ML estimates for known or invented materials (not simulated directly):

With ML-r²SCAN, we obtain for InSr₃Ba₂F₁₆ (No. 71) a formation energy from the elements of -3.42 eV per atom. Calculations on a dilute La dopant in Rh with ML-r²SCAN yield a solution energy E_sol (elemental solute reference) of 0.44 eV. With ML-r2SCAN+rVV10, we obtain for ML GaTe contacted by Ta₂Se an unrelaxed W_sep of 0.27 J/m2. Calculations on the NaNbO₃/CaSnO₃ interface on K₀.₅Na₀.₅TaO₃(001) with an ML model of a dielectric-dependent hybrid with spin–orbit coupling (remark: this method failed a lab check) yield a valence band offset (NaNbO₃ relative to CaSnO₃) of 0.78 eV. With ML-r²SCAN, we obtain for SnSc₈MgAs₂S₆ (No. 119) (remark: without LO-TO splitting) a highest Γ-point phonon frequency of 338 cm-1. Calculations on a MoP/4H-SiC (0001̄) Schottky junction with ML-r2SCAN with HSE06 band edges (remark: this method failed a lab check) yield an n-type barrier height of 0.93 eV. Calculations on a-As₀.₄₇Se₀.₂₄Te₀.₂₁Ge₀.₀₈ with ML-r2SCAN+D3 (remark: a learned potential made the glass) yield a formation energy of 0.05 eV per atom. Calculations on an antimony substitutional on germanium in antiperovskite Sr₃GeO (No. 62) with ML-HSE06 (remark: further charges may be stable) yield a (+/0) thermodynamic transition level above the valence band edge of 0.72 eV. With ML-r²SCAN, we obtain for the (010) surface of FeNi8B2 (C2/m) a surface energy σ of 2.51 J/m2. Calculations on Fm-3m PbSe(100) on Fm-3m MgS(100) with ML-r2SCAN+rVV10 (remark: this method failed a lab check) yield a work of separation per unit area of 0.44 J/m2. With ML-r2SCAN+rVV10 with HSE06 band edges, we obtain for R3m GeTe(11-20) on Cmc21 Ge2ON2(110) a valence band offset (GeTe relative to Ge₂ON₂) of 2.90 eV. With an ML model of a learned potential, we obtain for amorphous As19Sb26Ge10Te27S18 a density of 5.09 g/cc. Calculations on Ag₃GaSrSe₄S (No. 15) (at 300 K) with ML-r²SCAN yield an isotopically pure lattice thermal conductivity of 0.46 W/m·K. With ML-r²SCAN, we obtain for Au₅AgY₆(001) (No. 65) an E_vac − EF of 3.34 eV. Calculations on Nb4VCo3N (R-3m) with ML-r²SCAN yield a shear modulus G of 101 GPa. Calculations on an a-SrO/Ge₇Sn gate stack with ML-r2SCAN with hybrid band edges (remark: a learned potential made the glass; this method failed a lab check) yield a conduction band offset (CBO, SrO relative to Ge₇Sn) of 2.04 eV. With an ML model of a dielectric-dependent hybrid with spin–orbit coupling, we obtain for the β-In₀.₂₅Al₀.₇₅GaO₃/β-Ga₁.₂₅Al₀.₇₅O₃ interface on β-Al₀.₂₅In₀.₂₅Ga₁.₅O₃(2̄01) (remark: this method failed a lab check) a valence band offset (β-Al₀.₇₅In₀.₂₅GaO₃ relative to β-Al₀.₇₅Ga₁.₂₅O₃) of 0.12 eV. With ML-r²SCAN, we obtain for RhPSe(100) (No. 198) an ionization energy of 5.22 eV. Calculations on amorphous LaNbO4 on Ge with ML-r2SCAN with hybrid band edges (remark: a learned potential made the glass; this method failed a lab check) yield a conduction band offset (CBO, LaNbO₄ relative to Ge) of 2.08 eV. Calculations on Ru₄ThSb₁₂ (No. 204) with ML-HSE06 yield an estimated energy gap of 0.36 eV. Calculations on Ga₂Ir₂Si (No. 164) with ML-r²SCAN yield a bulk modulus K of 196 GPa. Calculations on a-Zr₀.₃₂Hf₀.₂₉Ti₀.₂₅Sn₀.₁₄O₂ with ML-r2SCAN+rVV10 (remark: a learned potential made the glass) yield a density of 6.48 g/cc. Calculations on a-S₀.₇₈Ge₀.₁₅Al₀.₀₇ with an ML model of a learned potential yield a density of 2.21 g/cc. With ML-r²SCAN, we obtain for a Sr/AlSb (001) Schottky junction an interfacial energy γ of -2.34 J/m2.